Machine-learning estimates, not calculations

germanium, complex of interstitial Fe and a single Ga atom replacing Ge at nearest-neighbour separation by ML-predicted HSE06 -> binding energy for Ga_Ge(-1) + Fe_i(+1) + h⁺ → Ga_Ge–Fe_i(+1) 0.53 eV
B3 aluminium arsenide, vanadium in an interstitial position paired with selenium at the arsenic position by ML-HSE -> pairing energy for (Se_As-vanadium_i)^{×} formed from Se_As^{•} + vanadium_i^{×} + e⁻ (> 0 is attractive) 0.47 eV
CuAu-type InGaAs2, La at an In site next to an As vacancy, an ordered alloy by surrogate HSE06 -> binding energy evaluated at the conduction band's bottom 0.38 eV
silicon, Se occupying one Si site next to I substituting for Si by ML-estimated HSE06 -> equilibrium binding energy at mid-gap 1.51 eV